Machine-learning estimates, not calculations

| formula | symmetry | system | theory | energy lowering upon pairing, Te_C(0) + Ti_Si(-1) → Te_C–Ti_Si(-1) [eV] |
|---|---|---|---|---|
| 4H-SiC | P63mc | nearest-neighbour configuration of Ti substituting for Si and Te on the C sublattice | ML-estimated HSE06 | 1.14 |